Surrogate-model predictions for real and hypothetical materials.

## BeO$_{27}$Pb$_{26}$ [Imm2, No. 44]
ML-r2SCAN+rVV10 results
predicted band gap: 1.75 eV